Machine-learning estimates, not calculations

Q: What does ML-HSE06 give for As on Si's site next to interstitial K in α-quartz SiO2 (P3221) (remark: shallow levels aren't counted)?
A: The transition level below conduction band (+1/0) is 4.76 eV.